Learned estimates of DFT results for possibly hypothetical materials:

With ML-DD-RSH-CAM, we obtain for a substitutional lithium impurity at the zinc site (Li_Zn) in zinc tin diphosphide (space group No. 122) (remark: further charges may be stable) an E(0/-1) - E_VBM of 0.0 eV.
Calculations on a single chromium impurity atom in elemental ruthenium (space group No. 194) with ML-r2SCAN yield a heat of solution ΔH_sol from the pure element of 0.2 eV.